# Learned estimates of DFT results for real and hypothetical materials (not first-principles results)

zirconium tin oxide (ZrSn$_{3}$O$_{8}$) (#115), vacancy on the oxygen sublattice by ML-HSE06 hybrid DFT (remark: further charges may be stable) -> E(+1/0) - E$_{VBM}$ 2.71 eV
gadolinium yttrium scandium oxide (Gd$_{2}$Y$_{3}$Sc$_{27}$O$_{48}$) (#148), vacancy on the oxygen sublattice by ML-r²SCAN with HSE06 band edges (remark: further charges may be stable) -> E(+1/0) - E$_{VBM}$ 4.15 eV
YZnAsO (#129), zinc-site palladium by ML-r²SCAN with HSE06 band edges (remark: further charges may be stable) -> E(+1/0) - E$_{VBM}$ 0.14 eV
magnesium zinc selenide (MgZn$_{3}$Se$_{4}$) (#215), magnesium-site gallium by ML-r²SCAN with HSE06 band edges (remark: further charges may be stable) -> E(+1/0) - E$_{VBM}$ 2.62 eV
tin oxide (SnO$_{2}$) (#136), tin-site arsenic by ML-HSE06 hybrid DFT (remark: further charges may be stable) -> E(+1/0) - E$_{VBM}$ 2.79 eV
magnesium niobium oxide (MgNb$_{2}$O$_{6}$) (#60), niobium-site hafnium by ML-HSE06 hybrid DFT (remark: further charges may be stable) -> E(+1/0) - E$_{VBM}$ 0.63 eV
BeGeSbP (#9), phosphorus-on-beryllium antisite defect by ML-r²SCAN with HSE06 band edges (remark: further charges may be stable) -> E(+1/0) - E$_{VBM}$ 0.80 eV
magnesium zinc telluride (MgZnTe$_{2}$) (#115), zinc-on-tellurium antisite defect by ML-DD-RSH-CAM (remark: further charges may be stable) -> E(+1/0) - E$_{VBM}$ 1.65 eV
La$_{2}$SiO$_{5}$ (#15), oxygen-site nitrogen by ML-r²SCAN with HSE06 band edges (remark: further charges may be stable) -> E(+1/0) - E$_{VBM}$ 1.29 eV
rubidium gadolinium manganese selenide (RbGdMnSe$_{3}$) (#63), selenium-on-manganese antisite defect by ML-HSE06 hybrid DFT (remark: further charges may be stable) -> E(+1/0) - E$_{VBM}$ 0.64 eV
strontium bismuth vanadium oxide (Sr$_{2}$BiV$_{3}$O$_{11}$) (#2), interstitial hydrogen atom by ML-r²SCAN with HSE06 band edges (remark: further charges may be stable) -> E(+1/0) - E$_{VBM}$ 2.71 eV
YWN3 (Ama2), N vacancy by ML-r²SCAN with HSE06 band edges (remark: further charges may be stable) -> E(+1/0) - E$_{VBM}$ 2.34 eV
potassium barium tantalum oxide (KBa$_{3}$TaO$_{6}$) (#167), oxygen self-interstitial by ML-r²SCAN with HSE06 band edges (remark: further charges may be stable) -> E(+1/0) - E$_{VBM}$ 0.77 eV
Cd$_{5}$In$_{7}$AgSe$_{14}$S$_{2}$ (#8), cadmium-site samarium by ML-r²SCAN with HSE06 band edges (remark: further charges may be stable; 4f levels left out) -> E(+1/0) - E$_{VBM}$ 1.10 eV
hafnium selenide (HfSe$_{3}$) (#11), interstitial hydrogen atom by ML-r²SCAN+rVV10 with HSE06 band edges (remark: further charges may be stable) -> E(+1/0) - E$_{VBM}$ 0.61 eV
CaGa2O(BO3)2 (R-3c), O vacancy by ML-HSE06 hybrid DFT (remark: further charges may be stable) -> E(+1/0) - E$_{VBM}$ 2.37 eV
gamma-B, interstitial copper atom by ML-r²SCAN with HSE06 band edges (remark: further charges may be stable) -> E(+1/0) - E$_{VBM}$ 2.19 eV
silver yttrium oxide (AgYO$_{2}$) (#166), silver-on-yttrium antisite defect by ML-HSE06 hybrid DFT (remark: further charges may be stable) -> E(+1/0) - E$_{VBM}$ 0.23 eV
scandium gallium nitride (ScGa$_{7}$N$_{8}$) (#8), vacancy on the nitrogen sublattice by ML-DD-RSH-CAM (remark: further charges may be stable) -> E(+1/0) - E$_{VBM}$ 3.31 eV
indium aluminum nitride (InAl$_{7}$N$_{8}$) (#8), indium-site tin by ML-r²SCAN with HSE06 band edges (remark: further charges may be stable) -> E(+1/0) - E$_{VBM}$ 4.22 eV
SrPdP$_{2}$O$_{7}$ (#74), strontium-site europium by ML-DD-RSH-CAM (remark: further charges may be stable) -> E(+1/0) - E$_{VBM}$ 1.84 eV
copper indium sulfide (CuInS$_{2}$) (#122), interstitial hydrogen atom by ML-HSE06 hybrid DFT (remark: further charges may be stable) -> E(+1/0) - E$_{VBM}$ 1.16 eV
lithium vanadium oxide (LiVO$_{3}$) (#161), interstitial hydrogen atom by ML-HSE06 hybrid DFT (remark: further charges may be stable) -> E(+1/0) - E$_{VBM}$ 2.71 eV
Te$_{2}$Se (#186), selenium-site fluorine by ML-DD-RSH-CAM (remark: further charges may be stable) -> E(+1/0) - E$_{VBM}$ 0.72 eV